Surrogate-model predictions

{"formula": "HfO2", "case": "Se on interstitial sites in charge state +2, monoclinic", "xc": "ML-predicted HSE06", "migration energy [eV]": 2.83}
{"formula": "hafnon (HfSiO4)", "case": "vacancy left by a missing Si atom in the first coordination shell of an interstitial Be atom", "xc": "ML-HSE06", "binding energy (positive if they attract) (between neutral defects) [eV]": 8.94}
{"formula": "diamond", "case": "O on the C site paired with a F_i interstitial", "xc": "surrogate HSE06", "binding energy, neutral complex from neutral partners [eV]": 5.83}
{"formula": "orthorhombic Si2N2O", "case": "complex of boron replacing a silicon atom and substitutional lithium on the silicon sublattice", "xc": "ML-estimated HSE06", "E_B (neutral) [eV]": 1.47}
{"formula": "4H-SiC", "case": "Mg in interstitial configuration in charge state 0", "xc": "ML-r2SCAN", "hopping barrier for long-range diffusion [eV]": 2.02}
{"formula": "rutile TiO2", "case": "nearest-neighbour configuration of the Mg_Ti substitutional defect and Re occupying one Ti site", "xc": "ML-predicted HSE06", "Fermi-level-dependent binding energy at mid-gap [eV]": 0.51}
{"formula": "germanium", "case": "Si replacing a Ge atom paired with a Cl interstitial", "xc": "ML-predicted HSE06", "binding energy of the complex formed via Si_Ge(0) + Cl_i(0) → Si_Ge–Cl_i(0) [eV]": 0.22}
{"formula": "β-Ga2O3", "case": "Ca on Ga's site next to Te on O's site", "xc": "ML-HSE06", "remark": "shallow levels aren't counted", "ε(+3/+1) − E_V [eV]": 1.34}
{"formula": "Y2O3", "case": "Mn_Y–V_Y pair carrying total charge -2, bixbyite", "xc": "surrogate HSE06", "migration barrier [eV]": 2.58}
{"formula": "silicon", "case": "Zr on interstitial sites, q = +1", "xc": "surrogate r2SCAN", "rate-limiting migration barrier [eV]": 2.36}
{"formula": "monoclinic ZrO2", "case": "Cl substituting for O next to Hf substituting for Zr", "xc": "estimated HSE06", "remark": "shallow levels aren't counted", "ε(0/-1) above the valence band maximum [eV]": 5.03}
{"formula": "bixbyite In2O3", "case": "B on In's site next to interstitial N", "xc": "estimated HSE06", "binding energy (positive if they attract) (B_In(+1) + N_i(+2) → B_In–N_i(+3)) [eV]": 1.64}
{"formula": "h-BN", "sg": "P63/mmc", "case": "1NN complex of a single Ti atom replacing B with one B atom in place of a host N atom", "xc": "ML-predicted HSE06", "remark": "shallow levels aren't counted", "+1/0 charge-state transition energy above the VBM [eV]": 1.94}
{"formula": "wurtzite GaN", "sg": "P63mc", "case": "Se-on-N substitution next to the Cd_Ga substitutional defect", "xc": "ML-predicted HSE06", "binding energy of the +1 complex [eV]": 0.24}
{"formula": "wurtzite AlN", "case": "O_N-Sb_Al pair", "xc": "estimated HSE06", "binding energy (positive if they attract) (O_N(-1) + Sb_Al(-2) → O_N–Sb_Al(-3)) [eV]": 2.27}
{"formula": "Hf0.5Zr0.5O2 in hafnia's polar orthorhombic form, with Hf and Zr in alternate (001) planes", "case": "Si on the Hf sublattice and one Li atom in place of a host Hf atom on neighbouring sites", "xc": "ML-HSE06", "energy gain upon Li_Hf(0) + Si_Hf(+1) → Li_Hf–Si_Hf(+1) [eV]": 1.11}
{"formula": "zinc-blende AlAs", "sg": "F-43m", "case": "W occupying one Al site next to an extra H atom between lattice sites", "xc": "ML-HSE06", "remark": "shallow levels aren't counted", "energy of the 0/-1 transition above the valence band top [eV]": 1.92}
{"formula": "cubic ZnTe", "case": "Sb_Zn substitution beside substitutional Mo on the Zn sublattice", "xc": "estimated HSE06", "remark": "shallow levels aren't counted", "transition level above valence band (+2/+1) [eV]": 0.32}
{"formula": "α-quartz SiO2", "case": "Fe substituting for Si next to S at an O site", "xc": "surrogate HSE06", "remark": "shallow levels aren't counted", "charge transition level (+1/0) below the conduction band minimum [eV]": 5.67}
{"formula": "rutile SnO2", "case": "In_Sn-Li_Sn pair", "xc": "surrogate HSE06", "remark": "shallow levels aren't counted", "-1/-2 thermodynamic level (from VBM) [eV]": 1.42}
{"formula": "α-Al2O3", "case": "complex of Li on the Al site and an O atom at an interstitial site", "xc": "estimated HSE06", "binding energy (positive if they attract) (Li_Al(-2) + O_i(0) → Li_Al–O_i(-2)) [eV]": 0.63}
{"formula": "β-Si3N4", "case": "Ti on Si's site next to Ti on Si's site", "xc": "surrogate HSE06", "remark": "shallow levels aren't counted", "transition level for 0/-1 relative to the VBM [eV]": 3.34}
{"formula": "zinc-blende ZnS", "case": "interstitial N atoms [0]", "xc": "ML-estimated r2SCAN", "activation energy for migration [eV]": 1.51}
{"formula": "zinc-blende InP", "sg": "F-43m", "case": "nearest-neighbour configuration of a single Ti atom replacing In and substitutional Ti on the In site", "xc": "ML-predicted HSE06", "binding energy associated with Ti_In(0) + Ti_In(+1) → Ti_In–Ti_In(+1) [eV]": 0.05}